formula  space group  functional  bulk modulus K [GPa]
Ra2ZrTaO6  Pm  ML-DFT-r2SCAN  164
NaV4GaO12  P21  ML-r²SCAN+rVV10  41
Ca3Lu5HgTe4Ir  I4/mcm  ML-r²SCAN+rVV10  58
Ca3ZnAl4O10  Pca21  ML-DFT-r2SCAN  109
Th4VGe2As7  C2/m  ML-DFT-r2SCAN  96
TiW2O8(O2)  P-1  ML-r²SCAN+rVV10  50
SiF2Zn3  P21/m  ML-DFT-r2SCAN  41
WRu6Ir  P-6m2  ML-DFT-r2SCAN  346
C2H9N5O7  C222  ML-DFT-r2SCAN  22
FrLuCuS3  Cmcm  ML-r²SCAN+rVV10  37
Ca2N (dicalcium nitride)  P-3m1  ML-DFT-r2SCAN  37
Cu21Ni14Sn30Bi10  P21/c  ML-DFT-r2SCAN  89
Nb8Al3Ga9Pt4  C2221  ML-DFT-r2SCAN  169
PbTiNiAs2  Pnma  ML-DFT-r2SCAN  89
Al10Ga2Cu13Ni12Pd2  P4/nmm  ML-DFT-r2SCAN  171
La2MgZrO  P4/mmm  ML-DFT-r2SCAN  70
Pd3W  Cmcm  ML-DFT-r2SCAN  235
YTiZn5Ir2Au  I4/mmm  ML-DFT-r2SCAN  139
Ca3Pt2Ga9  Immm  ML-DFT-PBEsol  82
Mg9Ga7Cu22Sn2  Cm  ML-DFT-r2SCAN  101
K3Rb2Li15Mg5Te15  P21/c  ML-r²SCAN+rVV10  24
CaGa2S4  P-3m1  ML-r²SCAN+rVV10  41
Zr3Ti6Si4NiP  P-1  ML-DFT-r2SCAN  152
La4Co4Si7Ge4Pd  R3  ML-DFT-r2SCAN  115